Every entry in this file is a machine-learned estimate of what the listed functional would return, not a calculated or measured result. Some random noise has been added.

At the estimated HSE06 level, the total binding energy (neutral cluster relative to all its separate neutral parts, positive if bound) for a dopant-vacancy complex of composition Te2SiV in α-germanium is 5.0 eV.
If estimated HSE06 is used for an O–Bi defect pair (O_i–Bi_C) in 4H-SiC, the resulting pairing energy for neutral defects (positive means attraction) is 1.7 eV.
We consider Na on a lattice site complexed with interstitial B in diamond cubic Si, for which the estimated HSE06 binding energy (positive = bound) for neutral defects is about 4.7 eV.
In the case of an interstitial boron atom added to a vacancy decorated with three Te on adjacent substitutional sites in diamond cubic silicon, the trapping energy (energy released when the neutral cluster binds one more neutral interstitial) from estimated HSE06 is about 2.1 eV.
When Al(111) deposited over sulfur at an areal density of 4.6 nm^-2 on ZrSi(210) (remark: this method has passed no lab check, and failed one on pairs that react) is treated with estimated r²SCAN+rVV10, the relaxed work of adhesion is about 1.2 J m-2.
According to estimated HSE06, the vacancy-dopant cluster binding energy (amount by which the neutral cluster lies below all its isolated neutral parts) for a single MgSnV defect in α-germanium equals about 2.4 eV.
For a defect pair of Zr at an interstitial site and Na at an interstitial site (Zr_i–Na_i) in gallium nitride (GaN), the E_bind for neutral defects (positive if bound) expected from estimated HSE06 is about 1.3 eV.
With exchange and correlation described by estimated r2SCAN, the relaxed work of separation for the interface between Ba(110) and MgSiN2(100) containing 8.3e14 atoms/cm² of oxygen (remark: not checked against measurements) is 0.94 J m-2.
System: interstitial C next to interstitial Cr in beta-Si3N4 (P63/m); functional: estimated HSE06; E_b (positive if bound) for neutral pair from neutral constituents: 5.4 eV.
Within estimated HSE06, the complex binding energy for neutral defects (energy cost of separating the pair) for a Mg–vacancy defect pair (Mg_Sr–Vac_Ti) in tetragonal strontium titanate (No. 140) comes to 0.5 eV.
Q: What is the estimated HSE06 neutral-interstitial binding energy for interstitial zirconium added to a vacancy with four B on neighbouring lattice sites in Si? A: about 4.6 eV.
